Estimates from a network trained on simulations for real and hypothetical materials (not simulated directly).

[ML-DD-RSH-CAM] La2Tc2SiO9 in C2/m, La vacancy (remark: further charges may be stable): transition level ε(0/−) measured down from the CBM = 2.49 eV
[ML-r²SCAN] La5Al5HAu4 in P-4m2: bulk resistivity × electron mean free path = 24.1 ×10⁻¹⁶ Ω m²
[ML-r2SCAN+U] SrGeCoO5 in C2: energy offset ΔE to the next same-spin valence band = 0.115 eV
[ML-r²SCAN] Y7Nb6Cu7Pd33Au in P21/c: mean imaginary part of the interband dielectric function from 800 to 2500 nm = 41.2
[ML-r2SCAN+rVV10] strontium platinum arsenide (SrPtAs) in P-6m2: figure of merit ρλ along the optimal transport axis = 11.5 ×10⁻¹⁶ Ω m²
[ML-r2SCAN+U] Sr2CrO4Br in Pbcm, at 300 K: median mean free path of heat-carrying phonons = 12.6 nm
[ML-r²SCAN] yttrium scandium manganese silicide (Y3ScMnSi3) in I4/mmm: d(log moment)/d(log volume) = 0.62
[ML-r²SCAN] Sr-Zn-Ga-Cu compound Sr9Zn4Ga17Cu34 in I4mm: R(550 nm) = 61.8 %
[ML-r²SCAN] dysprosium iridium oxide (Dy2Ir2O7) in Fd-3m: phonon free energy at 298 K = 36 meV per atom
[ML-r2SCAN+rVV10 with HSE06 band edges] orthorhombic YScO3(001) on a cubic LiZnP(110) substrate: conduction band lineup (YScO3 measured from LiZnP) = 1.93 eV
[ML-r²SCAN] LiVO3 in R-3: mean sound speed = 3.91 km s⁻¹
[ML-r²SCAN] BaBiAsO6 in P312: arithmetic mean of the phonon frequencies = 354 1/cm
[ML-r²SCAN] Ti-Fe-Mg-Al compound TiFeMgAl in P4/nmm: total density of states (TDOS) at EF = 0.444 per eV per atom
[ML-r²SCAN] Y3Hf3Ni2P6Rh4 in C2/m: ratio of bulk modulus to shear modulus = 1.99
[ML-r2SCAN+rVV10 shifted to the HSE06 gap] C13H20O7 in I-42m: static refractive index n(0) = 1.574
[ML-r²SCAN] strontium thulium ruthenium oxide (Sr2TmRuO6) in P21/c: universal elastic anisotropy (AU) = 0.228